Ru₄TlSb₉As₃ (R3, #146) by ML-r²SCAN -> estimated band gap 0.00 eV
Ba₃Sr₉Ca₃Sb₅P₅ (P2₁/c, #14), evaluated at temperature T = 300 K by ML-r2SCAN+rVV10 -> isotopically pure lattice thermal conductivity 0.94 W/(m K)